ML estimates for possibly hypothetical materials (not first-principles results)

When SrZr0.25Hf0.75O3/PbTiO3 on SrTiO3(001) is calculated with an ML model of a dielectric-dependent hybrid with spin–orbit coupling (remark: this method failed a lab check), the valence band offset Ev(SrZr0.25Hf0.75O3) − Ev(PbTiO3) is -1.54 eV. We ran an ML model of a dielectric-dependent hybrid with spin–orbit coupling on the SrHf0.75Ti0.25O3/Sr0.5Pb0.5ZrO3 interface, pseudomorphic on PrScO3(001) (remark: this method failed a lab check) and found that its valence band offset Ev(SrHf0.75Ti0.25O3) − Ev(Sr0.5Pb0.5ZrO3) is -1.15 eV. When the LaSc0.75In0.25O3/KNb0.5Sb0.5O3 interface, pseudomorphic on CaSnO3(001) is calculated with an ML model of a dielectric-dependent hybrid with spin–orbit coupling (remark: this method failed a lab check), the valence band offset Ev(LaSc0.75In0.25O3) − Ev(KNb0.5Sb0.5O3) is 0.45 eV. When the LaGaO3/Sr0.5Ca0.5Sn0.25Ti0.75O3 interface, pseudomorphic on SrTiO3(001) is calculated with an ML model of a dielectric-dependent hybrid with spin–orbit coupling (remark: this method failed a lab check), the valence band offset Ev(LaGaO3) − Ev(Sr0.5Ca0.5Sn0.25Ti0.75O3) is 0.03 eV. We ran an ML model of a dielectric-dependent hybrid with spin–orbit coupling on β-Al0.5In0.5GaO3/β-Al0.75Ga1.25O3 on β-Ga2O3(−201) (remark: this method failed a lab check) and found that its valence band offset Ev(β-Al0.5In0.5GaO3) − Ev(β-Al0.75Ga1.25O3) is 0.51 eV. When the β-Al1.25In0.25Ga0.5O3/β-Sc2O3 interface, pseudomorphic on β-Al0.25In0.5Ga1.25O3(010) is calculated with an ML model of a dielectric-dependent hybrid with spin–orbit coupling (remark: this method failed a lab check), the valence band offset Ev(β-Al1.25In0.25Ga0.5O3) − Ev(β-Sc2O3) is -0.22 eV. When the β-Al0.5Ga1.5O3/β-Al0.75In0.5Ga0.75O3 interface, pseudomorphic on β-Al0.75Ga1.25O3(010) is calculated with an ML model of a dielectric-dependent hybrid with spin–orbit coupling (remark: this method failed a lab check), the valence band offset Ev(β-Al0.5Ga1.5O3) − Ev(β-Al0.75In0.5Ga0.75O3) is -0.03 eV. When the KTa0.5Nb0.5O3/Ba0.5Sr0.5Zr0.25Ti0.75O3 interface, pseudomorphic on NaNbO3(001) is calculated with an ML model of a dielectric-dependent hybrid with spin–orbit coupling (remark: this method failed a lab check), the valence band offset Ev(KTa0.5Nb0.5O3) − Ev(Ba0.5Sr0.5Zr0.25Ti0.75O3) is -0.24 eV. When the PbHfO3/BaSnO3 interface, pseudomorphic on PbHf0.75Ti0.25O3(001) is calculated with an ML model of a dielectric-dependent hybrid with spin–orbit coupling (remark: this method failed a lab check), the valence band offset Ev(PbHfO3) − Ev(BaSnO3) is 1.37 eV. We ran an ML model of a dielectric-dependent hybrid with spin–orbit coupling on the BaHf0.75Ti0.25O3/Ba0.5Sr0.5HfO3 interface, pseudomorphic on BaSnO3(001) (remark: this method failed a lab check) and found that its valence band offset Ev(BaHf0.75Ti0.25O3) − Ev(Ba0.5Sr0.5HfO3) is 0.28 eV. We ran an ML model of a dielectric-dependent hybrid with spin–orbit coupling on SrSnO3/SrZrO3 on PrScO3(001) (remark: this method failed a lab check) and found that its valence band offset Ev(SrSnO3) − Ev(SrZrO3) is -0.13 eV. When the BaZrO3/NaTaO3 interface, pseudomorphic on SrTiO3(001) is calculated with an ML model of a dielectric-dependent hybrid with spin–orbit coupling (remark: this method failed a lab check), the valence band offset Ev(BaZrO3) − Ev(NaTaO3) is 0.09 eV. We ran an ML model of a dielectric-dependent hybrid with spin–orbit coupling on the Ca0.5Pb0.5Zr0.5Hf0.5O3/LaGa0.25Y0.75O3 interface, pseudomorphic on KTaO3(001) (remark: this method failed a lab check) and found that its valence band offset Ev(Ca0.5Pb0.5Zr0.5Hf0.5O3) − Ev(LaGa0.25Y0.75O3) is 1.01 eV. When the KNbO3/AgNb0.75Sb0.25O3 interface, pseudomorphic on LaInO3(001) is calculated with an ML model of a dielectric-dependent hybrid with spin–orbit coupling (remark: this method failed a lab check), the valence band offset Ev(KNbO3) − Ev(AgNb0.75Sb0.25O3) is -0.19 eV. We ran an ML model of a dielectric-dependent hybrid with spin–orbit coupling on the KTaO3/SrSn0.25Ti0.75O3 interface, pseudomorphic on LaInO3(001) (remark: this method failed a lab check) and found that its valence band offset Ev(KTaO3) − Ev(SrSn0.25Ti0.75O3) is -0.09 eV. We ran an ML model of a dielectric-dependent hybrid with spin–orbit coupling on the KSbO3/BaTiO3 interface, pseudomorphic on KTaO3(001) (remark: this method failed a lab check) and found that its valence band offset Ev(KSbO3) − Ev(BaTiO3) is -0.60 eV. We ran an ML model of a dielectric-dependent hybrid with spin–orbit coupling on the PbTiO3/PbHfO3 interface, pseudomorphic on BaSn0.5Ti0.5O3(001) (remark: this method failed a lab check) and found that its valence band offset Ev(PbTiO3) − Ev(PbHfO3) is 0.20 eV. When the KNbO3/Sr0.5Pb0.5Sn0.5Ti0.5O3 interface, pseudomorphic on PbHf0.25Ti0.75O3(001) is calculated with an ML model of a dielectric-dependent hybrid with spin–orbit coupling (remark: this method failed a lab check), the valence band offset Ev(KNbO3) − Ev(Sr0.5Pb0.5Sn0.5Ti0.5O3) is -0.77 eV. We ran an ML model of a dielectric-dependent hybrid with spin–orbit coupling on the K0.5Na0.5NbO3/NaNbO3 interface, pseudomorphic on SrTiO3(001) (remark: this method failed a lab check) and found that its valence band offset Ev(K0.5Na0.5NbO3) − Ev(NaNbO3) is 0.13 eV. We ran an ML model of a dielectric-dependent hybrid with spin–orbit coupling on PbHfO3/BaZr0.75Hf0.25O3 on LaInO3(001) (remark: this method failed a lab check) and found that its valence band offset Ev(PbHfO3) − Ev(BaZr0.75Hf0.25O3) is 1.09 eV. We ran an ML model of a dielectric-dependent hybrid with spin–orbit coupling on β-Al1.5In0.5O3/β-Al1.25In0.5Ga0.25O3 on β-Al0.25Ga1.75O3(010) (remark: this method failed a lab check) and found that its valence band offset Ev(β-Al1.5In0.5O3) − Ev(β-Al1.25In0.5Ga0.25O3) is -0.09 eV. When the PbHfO3/BaZr0.75Ti0.25O3 interface, pseudomorphic on AgTa0.25Nb0.75O3(001) is calculated with an ML model of a dielectric-dependent hybrid with spin–orbit coupling (remark: this method failed a lab check), the valence band offset Ev(PbHfO3) − Ev(BaZr0.75Ti0.25O3) is 1.07 eV. When SrSnO3/BiGaO3 on KNbO3(001) is calculated with an ML model of a dielectric-dependent hybrid with spin–orbit coupling (remark: this method failed a lab check), the valence band offset Ev(SrSnO3) − Ev(BiGaO3) is -1.58 eV. When β-AlIn0.25Ga0.75O3/β-Al1.5Ga0.5O3 on β-Ga2O3(001) is calculated with an ML model of a dielectric-dependent hybrid with spin–orbit coupling (remark: this method failed a lab check), the valence band offset Ev(β-AlIn0.25Ga0.75O3) − Ev(β-Al1.5Ga0.5O3) is 0.15 eV.